Properties predicted by machine learning for known or invented materials (not calculations):

Calculations on a Vac(Ga) center in InGaSnF₆ (P3m1) with ML-HSE06 (remark: further charges may be stable) yield a (+1/0) donor level above the valence band of 0.89 eV.
Calculations on Si on Ga's site in Ga2S3 (Imm2) with ML-r2SCAN with HSE06 band edges (remark: further charges may be stable) yield a (+1/0) donor level above the valence band of 2.01 eV.
Calculations on a La(Hg) center in wurtzite-stannite Cu₂HgSiS₄ with ML-HSE06 (remark: further charges may be stable) yield a (+1/0) donor level above the valence band of 1.60 eV.
With ML-HSE06, we obtain for interstitial Cs in Cs3BAs2 (C2/c) (remark: further charges may be stable) a (+1/0) donor level above the valence band of 1.96 eV.